Properties predicted by machine learning for possibly hypothetical materials (not first-principles results).

With ML-DFT (r2SCAN), we obtain for Sr2Rh12Zn7 (P-6) a ħω_p of 2.45 eV.
With ML-DFT (r2SCAN), we obtain for Zn2HfSiP4 (I-4) a static k value of 13.4.